Crystal & Method & Remark & Work of separation [J/m²] \\
\hline
cubic rubidium selenide (110) on a bcc tantalum (110) substrate & ML-r2SCAN+rVV10 & this method failed a lab check & 1.26 \\
tetragonal bismuth oxytelluride (103) on a δ-Ni₂Si (100) substrate & ML-r2SCAN+rVV10 & this method failed a lab check & 1.89 \\
MAX-phase Ti₂AlN (0001) on a half-Heusler TaRuSb (110) substrate & ML-r2SCAN+rVV10 & this method failed a lab check & 4.27 \\
delafossite PtCoO₂ (0001) on a β-Mg₂V₂O₇ (001) substrate & ML-r2SCAN+rVV10 & this method failed a lab check & 2.30 \\
fluorite-type nickel disilicide (111) on a cubic copper niobium sulfide (110) substrate & ML-r2SCAN+rVV10 & this method failed a lab check & 0.95 \\
orthorhombic Na₂PtO₂ (001) on a trigonal BaMg₂Bi₂ (101̄1) substrate & ML-r2SCAN+rVV10 & this method failed a lab check & 0.80 \\
Pa-3 PtP2(100) on R3m NiS(11-20) & ML-r2SCAN+rVV10 & this method failed a lab check & 1.75 \\
P4/nmm BaHCl(001) on Fd-3m Si(100), fit 2 & ML-r2SCAN+rVV10 & this method failed a lab check & 0.46 \\
cubic zirconium nitride (100) on a cubic gallium nitride (110) substrate & ML-r2SCAN+rVV10 & this method failed a lab check & 1.94 \\
orthorhombic Cu₃Sn (001) on a cubic lanthanum monoselenide (100) substrate & ML-r2SCAN+rVV10 & this method failed a lab check & 1.45 \\
cubic calcium oxide (100) on a tetragonal Ag₂BaGeS₄ (110) substrate, fit 2 & ML-r2SCAN+rVV10 & this method failed a lab check & 0.59 \\
Fm-3m Ag(111) on Fd-3m MgRh2O4(110) & ML-r2SCAN+rVV10 & this method failed a lab check & 1.69 \\